Estimates for ideal, clean interfaces

cubic AlSb(110)/cubic PrN(100) / surrogate r2SCAN+rVV10 / work per unit area to separate the interface into two free surfaces: 0.84 J m-2